## amorphous (HfO2)0.581(La2O3)0.187(Al2O3)0.103(SiO2)0.129
ML-r2SCAN+rVV10 results
remark: a learned potential made the glass
ΔE_form: -3.62 eV per atom

## FeInLu2Y3S10 (Cmmm, no. 65)
ML-r2SCAN and HSE06 results
ion-clamped dielectric constant: 6.02

## Ca2Si(100) grown on ε-GaSe(0001)
ML-r2SCAN+rVV10 with HSE06 band edges results
Ev(Ca2Si) - Ev(GaSe): 1.58 eV

## amorphous Si0.53Al0.41B0.06O0.575N0.794
ML-r2SCAN with HSE06's shift results
remark: a learned potential made the glass; this method failed a lab check
estimated optical band gap Eg from the Tauc plot: 4.91 eV